Estimated by a model fitted to DFT

Compound  Space group  Case  Theory  Result
4H-SiC  P63mc  F on C's site next to Ga on C's site  estimated HSE06  E_b (F_C^{•} + Ga_C^{×} ⇌ (F_C–Ga_C)^{•}, energy released on pairing) 1.83 eV
baddeleyite-type HfO2  -  Hf-site Na adjacent to the N interstitial (Na_Hf–N_i)  surrogate HSE06  E_b (neutral defects, energy released on pairing) 4.86 eV
wurtzite AlN  P63mc  B on Al's site next to Sr on Al's site  ML-predicted HSE06  E_b (B_Al^{•} + Sr_Al^{•} ⇌ (B_Al–Sr_Al)^{••}, energy released on pairing) 0.69 eV
wurtzite GaN  P63mc  Li on Ga's site next to interstitial Na  ML-estimated HSE06  E_b (E_F at the CBM, energy released on pairing) 1.7 eV
theta-Al2O3  C2/m  C on O's site next to interstitial Ni  surrogate HSE06  E_b (C_O^{•••} + Ni_i^{••} ⇌ (C_O–Ni_i)^{•••••}, energy released on pairing) -2.03 eV